Task: estimate the ML-r2SCAN with HSE06's shift result for Ta0.39Ti0.34Sc0.27O2.06 glass (remark: a learned potential made the glass; this method failed a lab check).
Answer: predicted E_Tauc 4.34 eV

Task: estimate the ML-r2SCAN meta-GGA result for ordered Ga1.25Al0.75O3 (P1) (temperature: 300).
Answer: isotopically pure average lattice thermal conductivity at room temperature (r2SCAN, BTE) 17.4 W m⁻¹ K⁻¹